cubic Rb2PbCl6(110) grown on orthorhombic NiGe(001) by ML-r2SCAN+rVV10 (remark: this method failed a lab check) → separation work 1.17 J/m²
Re3Ru2OsSi9 (#160) by ML-HSE06 → predicted bandgap 0.24 eV
a-In6Ge5Sb17Se72 by ML-r2SCAN (remark: a learned potential made the glass) → DC dielectric constant 17.6
AlAs0.9375P0.0625/AlAs on InAs(001) by ML-HSE06+SOC (remark: this method failed a lab check) → conduction band offset ΔEc (positive if lower in the first layer) 0.03 eV
strontium bismuth niobate (SrBi2Nb2O9) (#11) by ML-HSEsol → static k value 71
Nd2PdMnO6 (#14) by ML-HSE06 (remark: 4f levels left out) → predicted bandgap 1.71 eV
MgIn2Se4 (Amm2) by ML-r2SCANh (remark: without LO-TO splitting) → maximum zone-center phonon frequency (no LO-TO splitting) 303 cm-1
Y3Sc4Se8 (#12) by ML-r2SCAN+rVV10 → compression modulus 76 GPa
alpha-YbAlB4, (121) surface plane by ML-r2SCAN → electron work function 3.92 eV
Co(0001) on top of Ru-ended RuSi(111) (caesium chloride structure) by ML-r2SCAN+rVV10 (remark: this method failed a lab check) → ideal work of separation (W_sep) 3.71 J/m²
amorphous Zn48Ge24In16Sn12 oxide by ML-r2SCAN+rVV10 (remark: a learned potential made the glass) → volumetric mass density 5.68 g/cm³
rhombohedral In6WO12(0001) grown on rhombohedral AlF3(0001), fit 2 by ML-r2SCAN+rVV10 (remark: this method failed a lab check) → separation work 1.39 J/m²
crystalline HfMoC2/a-Al2O3 by ML-r2SCAN (remark: a learned potential made the glass; this method failed a lab check) → effective work function (EWF) 3.92 eV
vanadium monoboride (VB) (#63) by ML-r2SCAN → electron-phonon resistivity at 300 K 10.4 uOhm cm
1L-SnS2 on a Pt(100) electrode by ML-r2SCAN+rVV10 → work of separation without relaxation 2.75 J/m²
Au(001) on top of NbO(110) (niobium monoxide structure) by ML-r2SCAN+rVV10 (remark: this method failed a lab check) → ideal work of separation (W_sep) 2.76 J/m²